Surrogate-model predictions

According to ML-r²SCAN+rVV10, SnS2(0001) covered by SiO2(101) (I-42d) has a work of separation (WoS) of 0.77 J m-2.

According to ML-r²SCAN+rVV10, Bi2Te2S(0001) covered by Ta2GaC(0001) (remark: this method failed a lab check: work of separation) has a work of separation (WoS) of 2.24 J m-2.

According to ML-r²SCAN+rVV10, the ZrN(001)–Ti(0001) interface (remark: this method has passed no lab check, and failed one on pairs that react) has an interfacial cleavage energy of 3.43 J m-2.

At the ML-r²SCAN+rVV10 level, Tm(10-11) covered by Hf3Ge2(110) shows a work of separation (WoS) of 3.26 J m-2.

According to ML-r²SCAN+rVV10, SnF4(001) covered by PtTe(0001) (remark: this method failed a lab check: work of separation) has a work of separation (WoS) of 0.19 J m-2.

At the ML-r²SCAN+rVV10 level, P63/mmc Tm(0001) on R-3m RbYS2(0001) (remark: this method failed a lab check: work of separation) shows a work of separation (WoS) of 0.28 J m-2.

At the ML-r²SCAN+rVV10 level, TaN(10-11) (P-6m2) covered by TiC(100) shows a work of separation (WoS) of 3.6 J m-2.

At the ML-r²SCAN+rVV10 level, Fm-3m Cu(100) on Pnma TlAgTe(001) (remark: this method failed a lab check: work of separation) shows a work of separation (WoS) of 1.55 J m-2.

At the ML-r²SCAN+rVV10 level, hexagonal BN(0001) covered by LaNi2(111) (remark: this method failed a lab check: work of separation) shows a work of separation (WoS) of 0.7 J m-2.

According to ML-r²SCAN+rVV10, rhombohedral Ga2O3(01-12) covered by Rh(111) (remark: this method failed a lab check: work of separation) has a work of separation (WoS) of 1.86 J m-2.

At the ML-r²SCAN+rVV10 level, LaBi(100) covered by PdCu3(100) shows a work of separation (WoS) of 1.97 J m-2.

At the ML-r²SCAN+rVV10 level, I-42m Cu2ZnGeSe4(001) on P-4m2 AlGaAs2(112) [zincblende (110)] shows a work of separation (WoS) of 0.51 J m-2.

At the ML-r²SCAN+rVV10 level, ErSb(100) covered by Ir(110) shows a work of separation (WoS) of 3.2 J m-2.

At the ML-r²SCAN+rVV10 level, TaO2(110) covered by Ag(100) shows a work of separation (WoS) of 1.15 J m-2.

At the ML-r²SCAN+rVV10 level, PbTi3O7(001) covered by SrO(100) shows a work of separation (WoS) of 1.19 J m-2.

According to ML-r²SCAN+rVV10, P-43m Cu3TaSe4(100) on Pnma CaZrO3(010) has a work of separation (WoS) of 1.01 J m-2.